Estimated by a model fitted to DFT

P63/mmc VP(10-10) on I-42m Ag2ZnSnS4(001); surrogate r²SCAN+rVV10 (remark: this method failed a lab check: work of separation); work of interfacial separation 0.71 J/m²
P63/mmc La(0001) on P-6m2 LiPd(10-10); surrogate r²SCAN+rVV10; work of interfacial separation 3.08 J/m²
R-3m RbLuS2(0001)/C2/c ZrMo2O8(20-1) stack; surrogate r²SCAN+rVV10; work of interfacial separation 0.52 J/m²
Im-3m Mo(111)/Fm-3m LaTe(100) stack; surrogate r²SCAN+rVV10; work of interfacial separation 1.86 J/m²
P-3m1 PdTe2(0001)/Fm-3m ThP(100) stack; surrogate r²SCAN+rVV10; work of interfacial separation 1.22 J/m²
Pm-3n Mo3Ge(100)/P4/nmm InBi(001) stack; surrogate r²SCAN+rVV10; work of interfacial separation 2.11 J/m²
Pm-3m Ba3SnO(110) on P213 RhSi(110); surrogate r²SCAN+rVV10; work of interfacial separation 1.4 J/m²
P-3m1 Ge2Sb2Te5(0001)/Fm-3m PbSe(111) stack; surrogate r²SCAN+rVV10; work of interfacial separation 0.35 J/m²
P-3m1 Ni2In3(0001)/P63/mmc WB2(0001) stack; surrogate r²SCAN+rVV10; work of interfacial separation 3.19 J/m²
Pm-3m PrB6(111)/P-3m1 CaCd2As2(0001) stack; surrogate r²SCAN+rVV10 (remark: this method failed a lab check: work of separation); work of interfacial separation 0.78 J/m²
Cmcm YSi(010) on I-42d CuAlTe2(110); surrogate r²SCAN+rVV10 (remark: this method failed a lab check: work of separation); work of interfacial separation 1.31 J/m²
R-3m Ba3V2O8(01-12) on Pnma CaH2(011); surrogate r²SCAN+rVV10; work of interfacial separation 0.92 J/m²
Pd(111) on MgTiO3(0001) (ilmenite structure); surrogate r²SCAN+rVV10 (remark: this method failed a lab check: a work of adhesion's change between two substrates); work of separation (WoS) 0.99 J/m²
I4/mmm Pr2O2Te(101)/Pnnm InS(100) stack; surrogate r²SCAN+rVV10; work of interfacial separation 0.5 J/m²
Cmcm SrSn(111)/P-62m TaN(10-10) stack; surrogate r²SCAN+rVV10; work of interfacial separation 2.64 J/m²
P63/mmc WB2(0001) on P4/mmm MnIr(101); surrogate r²SCAN+rVV10; work of interfacial separation 4.92 J/m²
Pnma Ir2Si(001) on Pnma MoGe2(100); surrogate r²SCAN+rVV10; work of interfacial separation 3.03 J/m²
I41/a SrWO4(101)/Fdd2 PdF4(110) stack; surrogate r²SCAN+rVV10; work of interfacial separation 0.71 J/m²
P42/mnm TaO2(100)/Imm2 Cu2SnTe3(121) stack; surrogate r²SCAN+rVV10; work of interfacial separation 0.8 J/m²
Fm-3m PtSn2(111) on R-3m SrNiF6(11-20); surrogate r²SCAN+rVV10 (remark: this method failed a lab check: work of separation); work of interfacial separation 2.11 J/m²
P4/mmm FePt(001) on P63mc GaN(11-20); surrogate r²SCAN+rVV10 (remark: this method failed a lab check: work of separation); work of interfacial separation 2.87 J/m²
Immm K2PtS2(001)/Fm-3m SrF2(111) stack; surrogate r²SCAN+rVV10; work of interfacial separation 0.25 J/m²
C2/c SnNb2O6(100) on I-42d AgAlTe2(101); surrogate r²SCAN+rVV10; work of interfacial separation 0.45 J/m²
Os(0001) on Ti2N(111) (anti-rutile structure); surrogate r²SCAN+rVV10 (remark: this method has passed no lab check, and failed one on pairs that react); work of separation (WoS) 4.16 J/m²
Pnma BaCl2(001)/F-43m CdTe(111)A stack; surrogate r²SCAN+rVV10; work of interfacial separation 0.5 J/m²
R32 Ni3Se2(01-12)/Fm-3m Cu(110) stack; surrogate r²SCAN+rVV10; work of interfacial separation 1.36 J/m²
I41md TaP(001)/Fd-3m Ti2C(100) stack; surrogate r²SCAN+rVV10; work of interfacial separation 3.78 J/m²
I4/m Nb5Te4(110)/Pm-3m NdHg(100) stack; surrogate r²SCAN+rVV10; work of interfacial separation 1.8 J/m²
NiAl(110) on LaGaO3(010) (orthorhombic perovskite structure); surrogate r²SCAN+rVV10 (remark: this method failed a lab check: a work of adhesion's change between two substrates); work of separation (WoS) 2.02 J/m²
Cmcm NbB(010)/I41md NbP(103) stack; surrogate r²SCAN+rVV10; work of interfacial separation 4.54 J/m²
P63/mmc Mg(10-10)/P42/mnm SnO2(110) stack; surrogate r²SCAN+rVV10 (remark: this method failed a lab check: work of separation); work of interfacial separation 2.27 J/m²
R-3m PdCoO2(0001)/I4/mmm Ba2SnO4(001) stack; surrogate r²SCAN+rVV10 (remark: this method failed a lab check: work of separation); work of interfacial separation 1.2 J/m²